Compound, Method, Remark, Electron injection barrier [eV]
PtTe₂ monolayer/Rh (111) interface, ML-r2SCAN+rVV10 with HSE06 band edges, this method failed a lab check, 1.06